At the ML-r2SCAN level, a Ni$_{2}$In$_{3}$ contact on Si(110) shows a specific interfacial energy of 0.7 J/m2.

According to ML-r2SCAN, a Be$_{5}$Au contact on InP(110) has a specific interfacial energy of 0.8 J/m2.

At the ML-r2SCAN level, ErS on AlGaAs2(001) shows a specific interfacial energy of 0.2 J/m2.

At the ML-r2SCAN level, a TaIr contact on InAlP$_{2}$(110) shows a specific interfacial energy of 1.0 J/m2.

At the ML-r2SCAN level, a Sc$_{5}$Si$_{3}$ contact on GaSb(001) shows a specific interfacial energy of 0.1 J/m2.

According to ML-r2SCAN, a Ca$_{2}$N contact on N-terminated diamond(110) has a specific interfacial energy of 4.3 J/m2.

At the ML-r2SCAN level, an YS contact on Si(001) shows a specific interfacial energy of 0.7 J/m2.

At the ML-r2SCAN level, a Ti$_{2}$Cu$_{3}$ contact on Cd$_{2}$SeTe(001) shows a specific interfacial energy of -0.2 J/m2.

At the ML-r2SCAN level, a ZrSi contact on GaN(0001) shows a specific interfacial energy of 0.7 J/m2.

According to ML-r2SCAN, a NbNi$_{3}$ contact on InAlAs$_{2}$(001) has a specific interfacial energy of 0.9 J/m2.

At the ML-r2SCAN level, NiB on 3C-SiC(110) shows a specific interfacial energy of 1.8 J/m2.

According to ML-r2SCAN, Pt3Sn on Ga2AsP(001) has a specific interfacial energy of 0.2 J/m2.

According to ML-r2SCAN, a ScGa contact on CdS(0001) has a specific interfacial energy of -1.7 J/m2.

At the ML-r2SCAN level, a TiTe contact on InGaAs$_{2}$(110) shows a specific interfacial energy of 0.1 J/m2.

At the ML-r2SCAN level, HfSn on AlAs(110) shows a specific interfacial energy of 0.6 J/m2.

At the ML-r2SCAN level, ZrNi2Si2 on H-terminated diamond(110) shows a specific interfacial energy of 1.1 J/m2.